Read every value below as a machine-learned estimate of what the stated method would give, not as a calculation or measurement. Some random noise has been added.

Note on a vacancy of O next to interstitial B in HfSiO4 (I41/amd): association energy for neutral pair from neutral constituents (positive = bound) with estimated HSE06 is 2.43 eV.
[estimated r2SCAN] The solute segregation energy (energy with the dopant at its preferred interface site less that with it in the semiconductor) for substitutional In on the Si site at the buried interface of YB2 (relaxed from COD 1510853)-covered Si(111) (remark: an idealized interface) is -0.69 eV.
For B on Ge's site next to Ru on Si's site in zinc-blende SiGe (F-43m, an ordered alloy), we find the estimated HSE06 pairing energy for neutral defects (positive if bound) to be about 0.0 eV.
According to estimated HSE06, the binding energy (energy released when two neutral defects form a neutral pair) for a complex of a single Mo vacancy and a single La atom replacing Te at nearest-neighbour separation in monolayer MoTe2 equals about 2.5 eV.
